cubic BaF$_2$(110)/SiC(110) (F$\bar{4}$3m) heterointerface
functional: ML-r²SCAN+rVV10 with HSE06 band edges
barrier height for holes going from BaF$_2$ to SiC: -4.77 eV

rhombohedral MgTiO$_3$(0001)/cubic BP(110) heterointerface
functional: ML-r²SCAN+rVV10 with HSE06 band edges
barrier height for holes going from MgTiO$_3$ to BP: -0.76 eV

R-3m CuAlO2(01-12) on I222 Ag2BaSnS4(100), fit 2
functional: ML-r²SCAN+rVV10 with HSE06 band edges
barrier height for holes going from CuAlO$_2$ to Ag$_2$BaSnS$_4$: -0.79 eV

hexagonal SrIn$_2$P$_2$(10$\bar{1}$0)/rhombohedral IrF$_3$(10$\bar{1}$1) heterointerface
functional: ML-r²SCAN+rVV10 with HSE06 band edges
barrier height for holes going from SrIn$_2$P$_2$ to IrF$_3$: 1.64 eV

tetragonal BaMoO$_4$(001)/chalcopyrite CuAlTe$_2$(110) heterointerface
functional: ML-r²SCAN+rVV10 with HSE06 band edges
barrier height for holes going from BaMoO$_4$ to CuAlTe$_2$: -4.00 eV

cubic NaF(100)/tetragonal CuInS$_2$(110) heterointerface
functional: ML-r²SCAN+rVV10 with HSE06 band edges
barrier height for holes going from NaF to CuInS$_2$: -4.38 eV

cubic BaS(100)/hexagonal SrP(10$\bar{1}$0) heterointerface
functional: ML-r²SCAN+rVV10 with HSE06 band edges
barrier height for holes going from BaS to SrP: -2.18 eV

I-42d AgGaSe2(110) on I-43m Ca4Al6O13(100)
functional: ML-r²SCAN+rVV10 with HSE06 band edges
barrier height for holes going from AgGaSe$_2$ to Ca$_4$Al$_6$O$_{13}$: 1.92 eV

orthorhombic BaSiO$_3$(001)/tetragonal AlInAs$_2$(100) [zincblende (110)] heterointerface, coincidence cell 2
functional: ML-r²SCAN+rVV10 with HSE06 band edges
barrier height for holes going from BaSiO$_3$ to AlInAs$_2$: -3.08 eV

tetragonal Sr$_4$P$_2$O(101)/tetragonal GeO$_2$(100) heterointerface
functional: ML-r²SCAN+rVV10 with HSE06 band edges
barrier height for holes going from Sr$_4$P$_2$O to GeO$_2$: 3.54 eV

P-AuBr(001)/cubic Ge(100) heterointerface
functional: ML-r²SCAN+rVV10 with HSE06 band edges
barrier height for holes going from AuBr to Ge: -1.45 eV

Fddd RuAl2(111) on Fm-3m HfO2(110)
functional: ML-r²SCAN+rVV10 with HSE06 band edges
barrier height for holes going from RuAl$_2$ to HfO$_2$: 4.49 eV